compound & space group & case & theory & remark & result \\
\hline
ML BiOBr supported on TaN(100) & - & - & ML-r2SCAN+rVV10 & - & unrelaxed work of adhesion 0.87 J m-2 \\
a-Si$_{0.69}$Ba$_{0.19}$Zr$_{0.12}$O$_{0.78}$N$_{0.69}$ & - & - & ML-r2SCAN with HSE06's shift & a learned potential made the glass; this method failed a lab check & estimated Tauc gap 3.83 eV \\
Al$_{0.8125}$In$_{0.1875}$N/Zn$_{0.8125}$Mg$_{0.1875}$O heterojunction on a (0001) ZnO substrate & - & - & ML-HSE06 + SOC & this method failed a lab check & valence band discontinuity ΔE$_{v}$ (positive if higher in In$_{0.1875}$Al$_{0.8125}$N) -0.21 eV \\
In$_{0.8125}$Al$_{0.1875}$As$_{0.875}$P$_{0.125}$/Al$_{0.5625}$Ga$_{0.4375}$As$_{0.1875}$P$_{0.8125}$ heterojunction on a (001) GaAs substrate & - & - & ML-HSE06 + SOC & this method failed a lab check & conduction band discontinuity ΔE$_{c}$ (positive if higher in Al$_{0.5625}$Ga$_{0.4375}$As$_{0.1875}$P$_{0.8125}$) 0.26 eV \\
orthorhombic LaAcBeS$_{4}$ & Imma & - & ML-r2SCAN+rVV10 & - & K$_{0}$ 65 GPa \\
orthorhombic calcium selenite (CaSeO$_{3}$) & Pnma & - & ML-r2SCAN meta-GGA & - & r2SCAN electronic dielectric constant 3.34 \\
tetragonal Ga$_{2}$CuPdRh$_{2}$ & P$\bar{4}$b2 & - & ML-r2SCAN meta-GGA & without LO-TO splitting & maximum zone-center phonon frequency (no LO-TO splitting) 247 cm⁻¹ \\
DyAsSe & Pnma & - & ML-r2SCAN meta-GGA & - & shear modulus 54 GPa \\
VSb$_{2}$/Ga$_{2}$AsSb(001) metal-semiconductor junction & - & - & ML-r2SCAN meta-GGA & - & interface energy per unit area 0.74 J m-2 \\
CH3Cl3Te & P21/c & - & ML-r2SCAN+rVV10 & - & K$_{0}$ 11.1 GPa \\
K7NaCu16Sb8 & C2/m & (010) surface & an ML model of the study of adsorption in HSE06+D4 (starting from r2SCAN's structures) & - & H adsorption energy (HSE06+D4) -0.37 eV \\
monoclinic Bi$_{2}$Pd$_{3}$O$_{8}$ & C2/m & (010) slab & ML-r2SCAN meta-GGA & - & ionisation energy 5.16 eV \\
trigonal Ti$_{3}$VIn$_{2}$ & P$\bar{3}$m1 & (10$\bar{1}$3) slab & ML-RPBE & - & *OH adsorption energy ΔE from RPBE -2.04 eV \\
rhombohedral AgCu$_{3}$O$_{2}$ & R$\bar{3}$m & substitutional Zn on the Cu site & ML-r2SCAN with HSE06 band edges & further charges may be stable & donor level (0/+) above E$_{v}$ 1.45 eV \\
hexagonal Y$_{3}$Pd$_{2}$Zn$_{3}$ & P$\bar{6}$2m & (11$\bar{2}$0) slab & ML-r2SCAN meta-GGA & - & ΔE_S* (r2SCAN) -3.19 eV \\
cubic Sr$_{6}$ZrO$_{8}$ & Fm$\bar{3}$m & substitutional Na on the Sr site & an ML model of the study of a defect (r2SCAN, against HSE06's band edges, with one trapped carrier's self-interaction removed) & further charges may be stable & defect formation enthalpy at mid-gap E$_{F}$ under the growth conditions most favourable to the defect -0.32 eV \\